README: all listed values are machine-learned estimates of what the stated method would give and should not be cited as calculations or measurements. Some random noise has been added.

For the relaxed separation energy per unit area for the interface between Rh(001) and MoN(10-11) (δ-MoN structure) containing 2.3 atoms/nm² of F (remark: not checked against measurements), the ML-estimated r2SCAN value is 2.0 J/m2.
For a system consisting of the Ru(0001)/X1 oxyorthosilicate-type La2SiO5(-101) boundary decorated with S at a dose of 1.2e15 cm^-2 (remark: not checked against measurements), the ML-estimated r2SCAN relaxed separation work is 0.08 J/m2.
Modelling Cd(0001) on B-ended aluminium diboride-type ScB2(11-21) with C impurities at 8.4e14 cm⁻² between them (remark: this method has passed no lab check, and failed one on pairs that react) with ML-estimated r2SCAN+rVV10, one finds that the film-substrate work of separation (including relaxation, with the impurity remaining on the surface where it is more stable) is 0.4 J/m2.
With the ML-estimated r2SCAN+rVV10 functional, the film-substrate work of separation (including relaxation, with the impurity remaining on the surface where it is more stable) for Cr(110) on B-type pentoxide-type Ta2O5(111) with H at a coverage of 0.81 ML between them (remark: this method failed a lab check: a work of adhesion's change between two substrates) works out to 0.57 J/m².
Our ML-estimated r2SCAN+rVV10 estimate of the impurity-modified work of separation for the Ni(001)/TiN(001) (rock salt structure) junction incorporating F at a dose of 8.7e14 cm^-2 (remark: this method has passed no lab check, and failed one on pairs that react) is 0.84 J/m².
Going by ML-estimated r2SCAN+rVV10, the relaxed work of separation (cost per unit area of detaching the film, with the impurity on the more favourable face) for Au(111) deposited over S at 4.4 atoms per nm² on SrO-ended SrTiO3(001) (cubic perovskite structure) (remark: this method failed a lab check: a work of adhesion's change between two substrates) should be about 0.6 J/m².
Evaluating the work of separation after relaxation for Ag(111) on Pd2Si(11-21) (Fe2P structure) with C at 4.7 atoms per nm² between them (remark: this method has passed no lab check, and failed one on pairs that react) with ML-estimated r2SCAN+rVV10 gives about 1.9 J/m².
For reference, the ML-estimated r2SCAN+rVV10 interfacial work of separation for the Ag(111)-on-C49-type TiSi2(111) interface carrying 5.8 atoms/nm² of H (remark: this method has passed no lab check, and failed one on pairs that react) is about 1.5 J/m2.
The ML-estimated r2SCAN number for the relaxed interfacial work of separation of the NiAl(110)/Al-ended Ti2AlC(0001) (211 MAX structure) interface with 2.3 atoms/nm² of Mn (remark: not checked against measurements) is 2.7 J/m².
When Ag(111) on TaN(10-11) (ε-TaN structure) with an amount of B equivalent to 1.05 ML where the two meet (remark: not checked against measurements) is treated with ML-estimated r2SCAN, the separation energy per unit area (after relaxation, impurity kept on the side that minimizes the energy) is about 0.7 J/m2.
